Machine-learning estimates, not calculations

crystal	method	remark	W_sep [J m⁻²]
HgF2(111)/Er2O2Se(0001) stack	ML-predicted r²SCAN+rVV10	-	1.8
TiSb2(101)/Cu(111) stack	ML-predicted r²SCAN+rVV10	-	2.1
Y3Ge5(011)/AlGaAs2(001) [zincblende (100)] stack	ML-predicted r²SCAN+rVV10	this method failed a lab check: work of separation	1.4
CoSn(10-10)/PdTe(0001) stack	ML-predicted r²SCAN+rVV10	-	2.8
Hf2Ge(211)/Ir(111) stack	ML-predicted r²SCAN+rVV10	-	4.9
Zr5Ge3(10-10)/Ir2P(110) stack	ML-predicted r²SCAN+rVV10	-	4.4
RbI(110)/HfS3(001) stack	ML-predicted r²SCAN+rVV10	-	0.3
P63/mmc Ti(10-10) on P63/mmc NbSe2(0001)	ML-predicted r²SCAN+rVV10	-	2.9
V2AlC(0001)/Co2AlSi2(0001) stack	ML-predicted r²SCAN+rVV10	-	4.5
Ti3O(0001)/TiGe2(010) stack	ML-predicted r²SCAN+rVV10	-	3.9
V3S(110)/LaTe(100) stack	ML-predicted r²SCAN+rVV10	-	1.4
CaCN2(01-12)/Ba2OTe(001) stack	ML-predicted r²SCAN+rVV10	-	0.4
P4/nmm SmSF(001) on P63/mmc MoSe2(0001)	ML-predicted r²SCAN+rVV10	-	0.3
Cmcm FeAl6(100) on Fm-3m SnF3(110)	ML-predicted r²SCAN+rVV10	this method failed a lab check: work of separation	2
R-3m TlBiS2(10-14) on P4/nmm SnO(001)	ML-predicted r²SCAN+rVV10	-	0.4
Ni(111)/N-terminated MoN(11−20) (δ-MoN structure) interface	ML-predicted r²SCAN+rVV10	this method has passed no lab check, and failed one on pairs that react	2.4
TiSi2(010) [Cmcm]/SrCO3(101) stack	ML-predicted r²SCAN+rVV10	this method failed a lab check: work of separation	0.9
Pnma SrNbO3(010) on Pnma Cr3C2(100)	ML-predicted r²SCAN+rVV10	-	3.2
Fm-3m Th(111) on P-3m1 CaCd2Sb2(01-11)	ML-predicted r²SCAN+rVV10	this method failed a lab check: work of separation	1.5
Ti2C(100)/CdZnTe2(100) [zincblende (110)] stack	ML-predicted r²SCAN+rVV10	this method failed a lab check: work of separation	1.4
body-centered cubic W(110)/Cu2CdSnTe4(101) stack	ML-predicted r²SCAN+rVV10	this method failed a lab check: work of separation	2.5
TiSi2(111) [Fddd]/ZrGeO4(103) stack	ML-predicted r²SCAN+rVV10	this method failed a lab check: work of separation	2
AlN(0001)A/Rb2Te(111) stack	ML-predicted r²SCAN+rVV10	-	0.9
TiAl3(112)/BaF2(111) stack	ML-predicted r²SCAN+rVV10	this method failed a lab check: work of separation	0.7
hexagonal YSi2(11-20)/BaH2(001) stack	ML-predicted r²SCAN+rVV10	this method failed a lab check: work of separation	0.9
Sr4As2O(110)/Rb2Se3(110) stack	ML-predicted r²SCAN+rVV10	-	0.6
Cmc21 Cs2S3(010) on R-3c LaAlO3(10-14)	ML-predicted r²SCAN+rVV10	-	0.4
AuZn(100)/ScNiSb(100) stack	ML-predicted r²SCAN+rVV10	this method failed a lab check: work of separation	2.4
Co2MnGa(110)/ThO2(111) stack	ML-predicted r²SCAN+rVV10	this method failed a lab check: work of separation	1.2
Mg(0001)/MgAl2O4(001) (spinel structure) interface	ML-predicted r²SCAN+rVV10	this method failed a lab check: a work of adhesion's change between two substrates	0.4
LaSn3(111)/HfSi(001) stack	ML-predicted r²SCAN+rVV10	-	1.8
body-centered cubic W(111)/ZrRu(110) stack	ML-predicted r²SCAN+rVV10	-	4.2